Read every value below as a machine-learned estimate of what the stated method would give, not as a calculation or measurement. Some random noise has been added.

Note that the ML-predicted r2SCAN relaxed work of separation (impurity left on the energetically preferred surface) for W(110) on rutile-type IrO2(100) with 11.8 atoms of Al per square nanometre where the two meet (remark: not checked against measurements) is 2.3 J/m².
The ML-predicted HSE06 number for the defect-defect binding energy of the nearest-neighbour pair of one Sb atom in place of a host O atom and one Cu atom in an interstitial position in TiO2 (P42/mnm) (remark: all defects neutral) is 1.0 eV.
The ML-predicted HSE06 prediction for the pair binding strength (energy by which the neutral pair lies below its separate neutral constituents) of Ta occupying one Si site immediately neighbouring the Ag-on-Ge substitution in SiGe is 1.5 eV.
Q: What is the ML-predicted r2SCAN segregation energy (best interface site versus semiconductor bulk, negative values favour pile-up) for an interface between amorphous Hf2La2O7 and Si(001) containing an interstitial Au atom (remark: an idealized interface; a learned potential made the glass)? A: about -1.57 eV.
In this work, the solute segregation energy (energy with the dopant at its preferred interface site less that with it in the semiconductor) for an interstitial Hf atom located at the Si(110)/GdSi2 boundary (remark: an idealized interface) at the ML-predicted r2SCAN level is -2.26 eV.
In ML-predicted r2SCAN, the relaxed separation energy per unit area associated with Cu(111) on rhombohedral MoB2-type MoB2(10-14) with an amount of Cl equivalent to 1/3 ML where the two meet (remark: not checked against measurements) is about 0.4 J/m2.
The ML-predicted r2SCAN prediction for the bulk-to-interface transfer energy (dopant energy at the best interface site minus that in the semiconductor) of a single Cu interstitial at the Si(001) face beneath a layer of NbCo2Ga (remark: an idealized interface) is -1.02 eV.
[ML-predicted r2SCAN] The relaxed work of separation (cost per unit area of detaching the film, with the impurity on the more favourable face) for the In(101)/C40-type NbSi2(0001) interface after the addition of an amount of O equivalent to 0.56 ML (remark: not checked against measurements) is 0.7 J/m2.
For the minimum segregation energy (interface minus semiconductor interior, at the most favourable site) of one Sc atom in an interstitial position at the Si(110) face beneath a layer of V3Ge (remark: an idealized interface), ML-predicted r2SCAN yields -2.3 eV.
Evaluating the binding energy (neutral pair relative to its separate neutral parts, positive if bound) for Bi on the O sublattice immediately neighbouring As substituting for Al in rhombohedral LaAlO3 with ML-predicted HSE06 gives 3.56 eV.
